Machine-learning estimates, not calculations

The first-neighbour pair formed by B substituting for Si and a single Ga atom replacing Si in hafnon, HfSiO4 was studied in estimated HSE06, where its charge-conserving binding energy for B_Si(+1) + Ga_Si(0) → B_Si–Ga_Si(+1) equals 0.84 eV.